Formula & Space group & System & Theory & Ionisation energy [eV] \\
\hline
BiGaO₃ & #87 & (210) surface plane & ML-DFT-r2SCAN & 6.0 \\